Estimates for ideal, clean interfaces

crystal & theory & remark & result \\
\hline
marcasite-type copper diselenide (001)/cubic iron(110) & surrogate r²SCAN+rVV10 & - & work of separation (WoS) 2.7 J/m² \\
rhombohedral PtTe(0001)/cubic Ni3Ge(110) & surrogate r²SCAN+rVV10 & - & work of separation (WoS) 2.3 J/m² \\
β′-TaRu(101)/D0a TaNi3(100) & surrogate r²SCAN+rVV10 & - & work of separation (WoS) 5.1 J/m² \\
hexagonal BaAg5(0001)/paraelectric barium aluminate (0001) & surrogate r²SCAN+rVV10 & this method failed a lab check: work of separation & work of separation (WoS) 1.3 J/m² \\
rock-salt holmium arsenide (100)/rhombohedral Ca2AsI(10-14) & surrogate r²SCAN+rVV10 & this method failed a lab check: work of separation & work of separation (WoS) 0.6 J/m² \\
tetragonal dizirconium silicide (101)/hexagonal hafnium(10-10) & surrogate r²SCAN+rVV10 & - & work of separation (WoS) 3.5 J/m² \\
P6/mmm ScB2(11-20) on I41/a HfGeO4(103) & surrogate r²SCAN+rVV10 & this method failed a lab check: work of separation & work of separation (WoS) 2.8 J/m² \\
lead(111)/Ti-terminated Ti2SC(0001) (211 MAX structure) interface & surrogate r²SCAN+rVV10 & this method has passed no lab check, and failed one on pairs that react & interfacial cleavage energy 2.6 J/m² \\
Im-3m Ta(110) on Pm-3m TbHg(100) & surrogate r²SCAN+rVV10 & - & work of separation (WoS) 3.1 J/m² \\
titanium disilicide (010) (Fddd)/cubic MgPd(110) & surrogate r²SCAN+rVV10 & - & work of separation (WoS) 2.4 J/m² \\
cubic ScNiBi(110)/anti-Ruddlesden-Popper Ca4P2O(001) & surrogate r²SCAN+rVV10 & - & work of separation (WoS) 1 J/m² \\
tetragonal potassium tetrachloroplatinate (100)/M'-GdTaO4(010) & surrogate r²SCAN+rVV10 & - & work of separation (WoS) 0.3 J/m² \\
α2-Ti3Al(0001)/tantalum nitride (11-20) (P-6m2) & surrogate r²SCAN+rVV10 & - & work of separation (WoS) 4.7 J/m² \\
tetragonal Rb2CaH4(001)/cubic barium sulfide (100) & surrogate r²SCAN+rVV10 & - & work of separation (WoS) 0.6 J/m² \\
palladium(111)/titanium disilicide (001) (C49 structure) interface & surrogate r²SCAN+rVV10 & this method has passed no lab check, and failed one on pairs that react & interfacial cleavage energy 4.3 J/m² \\
indium(101)/tantalum monoboride (111) (CrB structure) interface & surrogate r²SCAN+rVV10 & this method has passed no lab check, and failed one on pairs that react & interfacial cleavage energy 2.4 J/m² \\
cubic zirconium oxysulfide (110)/tetragonal Si3Ge(112) [diamond structure (110)] & surrogate r²SCAN+rVV10 & - & work of separation (WoS) 1.6 J/m² \\
P-6m2 MoP(0001) on C2/m HgCdO2(010) & surrogate r²SCAN+rVV10 & this method failed a lab check: work of separation & work of separation (WoS) 3.6 J/m² \\
rhombohedral Pt2Te3(0001)/cubic FeNi3(100) & surrogate r²SCAN+rVV10 & - & work of separation (WoS) 1.9 J/m² \\
A15 trichromium silicide (110)/chalcopyrite silver aluminum telluride (110) & surrogate r²SCAN+rVV10 & this method failed a lab check: work of separation & work of separation (WoS) 3 J/m² \\
Pm-3m YPt3(110) on Fm-3m Pd(110) & surrogate r²SCAN+rVV10 & - & work of separation (WoS) 3.7 J/m² \\
Fm-3m HfB12(111) on Pnma YAlO3(110) & surrogate r²SCAN+rVV10 & this method failed a lab check: work of separation & work of separation (WoS) 2.2 J/m² \\
orthorhombic SrSn(010)/α-Ga(001) & surrogate r²SCAN+rVV10 & - & work of separation (WoS) 1.1 J/m² \\
Al(001) on Ca-ended CaTiO3(010) (orthorhombic perovskite structure) & surrogate r²SCAN+rVV10 & this method failed a lab check: a work of adhesion's change between two substrates & interfacial cleavage energy 1.1 J/m² \\
cubic TmMg(100)/cubic zinc aluminate (100) & surrogate r²SCAN+rVV10 & this method failed a lab check: work of separation & work of separation (WoS) 3.8 J/m² \\
calcium(001)/dititanium nitride (110) (anti-rutile structure) interface & surrogate r²SCAN+rVV10 & this method has passed no lab check, and failed one on pairs that react & interfacial cleavage energy 1.8 J/m² \\
trigonal discandium carbide (0001)/cubic zinc aluminate (111) & surrogate r²SCAN+rVV10 & this method failed a lab check: work of separation & work of separation (WoS) 2.9 J/m² \\
fcc rhodium(110)/CsCl-type NdZn(100) & surrogate r²SCAN+rVV10 & - & work of separation (WoS) 4.4 J/m² \\
tetragonal niobium arsenide (101)/cubic magnesium stannide (110) & surrogate r²SCAN+rVV10 & this method failed a lab check: work of separation & work of separation (WoS) 1.7 J/m² \\
orthorhombic hafnium monosilicide (001)/AlB2-type yttrium disilicide (10-11) & surrogate r²SCAN+rVV10 & - & work of separation (WoS) 2 J/m² \\
AgMg(110)/niobium nitride (001) (rock salt structure) interface & surrogate r²SCAN+rVV10 & this method has passed no lab check, and failed one on pairs that react & interfacial cleavage energy 1.4 J/m² \\
hexagonal tungsten mononitride (10-10)/orthorhombic chromium monoboride (111) & surrogate r²SCAN+rVV10 & - & work of separation (WoS) 2.4 J/m² \\